a-La0.8Ta0.2O1.7/GaN stack; ML-r2SCAN with hybrid band edges (remark: a learned potential made the glass; this method failed a lab check); electron barrier: 1.86 eV
amorphous B2Hf2O7 on GaP; ML-r2SCAN with hybrid band edges (remark: a learned potential made the glass; this method failed a lab check); electron barrier: 2.18 eV
a-Tm2O3/single-layer MoTe2 stack; ML-r2SCAN with hybrid band edges (remark: a learned potential made the glass; this method failed a lab check; 4f levels left out); electron barrier: 2.65 eV
amorphous Er2Si2O7 on monolayer MoS2; ML-r2SCAN with hybrid band edges (remark: a learned potential made the glass; this method failed a lab check; 4f levels left out); electron barrier: 2.94 eV
amorphous Y0.6La0.4O1.5 on Ge; ML-r2SCAN with hybrid band edges (remark: a learned potential made the glass; this method failed a lab check); electron barrier: 2.62 eV
amorphous La0.8Zr0.2O1.6 on monolayer MoS2; ML-r2SCAN with hybrid band edges (remark: a learned potential made the glass; this method failed a lab check); electron barrier: 3.67 eV
a-Zr0.6Si0.4O2/3C-SiC stack; ML-r2SCAN with hybrid band edges (remark: a learned potential made the glass; this method failed a lab check); electron barrier: 2.41 eV
a-Hf0.9Mg0.1O1.9/InGaSb2 stack; ML-r2SCAN with hybrid band edges (remark: a learned potential made the glass; this method failed a lab check); electron barrier: 3.01 eV
amorphous Sc0.8B0.2O0.6N0.6 on GaN; ML-r2SCAN with hybrid band edges (remark: a learned potential made the glass; this method failed a lab check); electron barrier: 1.13 eV
a-Mg0.8Nb0.2O1.11N0.12/single-layer MoS2 stack; ML-r2SCAN with hybrid band edges (remark: a learned potential made the glass; this method failed a lab check); electron barrier: 2.61 eV
a-Zr0.7Zn0.3O1.7/GaN stack; ML-r2SCAN with hybrid band edges (remark: a learned potential made the glass; this method failed a lab check); electron barrier: 1.32 eV
a-Hf0.6Sc0.4O1.31N0.33/4H-SiC stack; ML-r2SCAN with hybrid band edges (remark: a learned potential made the glass; this method failed a lab check); electron barrier: 0.29 eV